Neural-network predictions for materials that may not exist (not calculations)

Calculations on Rb2Cu2PaTe4 (space group P-1) with ML-r²SCAN+rVV10 yield a conduction-band effective mass of 6.7 mₑ.